## BaSrAu$_{2}$Mn$_{2}$ in P$\bar{3}$m1
ML-DFT-r2SCAN results
ε$_{2}$^inter(5 eV): 4.68

## (001) CaGeO$_{3}$ surface in P2$_{1}$/c
ML-DFT-r2SCAN results
E − E$_{VBM}$ of occupied surface states: 0.311 eV

## ScIrHf$_{5}$ in P4/mmm
ML-DFT-r2SCAN results
bare intraband plasma frequency ħω_p: 3.20 eV

## CaYLiTe$_{2}$S in Cmcm
ML-DFT-r2SCAN results
average energy of the polar longitudinal-optic modes: 27.1 meV